Surrogate-model predictions

alpha-alumina (R-3c, no. 167), hydrogen-tin pair (H_{i}–Sn_{Al})
functional: ML-HSE06 hybrid DFT
binding energy (positive if they attract) (between neutral defects): 2.77 eV

wurtzite gallium nitride, strontium-iron pair (Sr_{Ga}–Fe_{Ga})
functional: ML-predicted HSE06 hybrid DFT
remark: shallow levels aren't counted
transition level above valence band (+1/0): 0.23 eV

monoclinic HfO2 (P21/c), Br on O's site next to La on Hf's site
functional: surrogate HSE06 hybrid DFT
binding energy (positive if they attract) (Br_O(+3) + La_Hf(+1) → Br_O–La_Hf(+4)): 0.82 eV

silicon carbide (SiC) (P63mc, no. 186), diffusion of interstitial copper, 4H, charge state 0
functional: ML-estimated r2SCAN meta-GGA
migration barrier: 1.14 eV